These calculated values have been blurred a little, so none is exact.

For a system consisting of substitutional In on Si site 1 (1 Hf and 4 Si neighbors) in layer 2 of the a-Hf0.50Si0.50/Si interface (sample 3), the approximate r²SCAN (VASP, relaxed) E_seg relative to the bulk is about -1.44 eV.
The short answer is that the approximate HSE pairing energy (Fermi energy at mid-gap, positive means attraction) for a boron–aluminum defect pair (B_Ge–Al_Ge) in Ge is -0.4 eV.
The approximate HSE data give the Ec − ε(−2/−1) for a vacancy–germanium defect pair (Va_Al–Ge_Al) in α-Al2O3 (R-3c) (remark: Ge_Al–v_Al can rearrange into a lower defect) as about 6.5 eV.
What does approximate HSE give for the migration energy (Em) for three-dimensional transport of Ni_i migration in garnet Al5Y3O12 (charge state +2, unpaired electrons: 2)? 0.68 eV.
Based on approximate r²SCAN+rVV10 with HSE06 band edges, the ΦBp for Pm-3m ThTe(100) on P2/c InNbO4(110) (remark: this method failed a lab check: a barrier's change between two metals on one substrate) is estimated at about 4.54 eV.
The approximate r²SCAN number for the migration energy (Em) for three-dimensional transport of Va_Zn-mediated Mg_Zn diffusion in ZnSe (charge state -2) is about 1.6 eV.
According to approximate r²SCAN+rVV10, the energy per unit area to separate the interface into unrelaxed slabs for 1L PtSe2 on a Sb(01-12) electrode equals 0.88 J/m^2.
The electron SBH shift for Sn for Si in plane 1 (site 1, with 4 Si as neighbours) at a contact of amorphous Pt0.50Si0.50 on Si, sample 1, according to approximate HSE06 + spin-orbit coupling, is 0.0 eV.
Approximate r²SCAN predicts the ε(0/+1) − Ev for Hf on Al's site next to Hf on Al's site in θ-Al2O3 (C2/m) to be 4.48 eV.
